Formula  Functional  Remark  Unrelaxed interfacial separation energy per unit area [J/m^2]
MoZr on amorphous HfSiO4  ML-DFT-r2SCAN  a learned potential made the glass  2.39
crystalline MoW on amorphous ZrO₂, interfacial oxygen 2 nm⁻²  ML-DFT-r2SCAN  a learned potential made the glass  3.03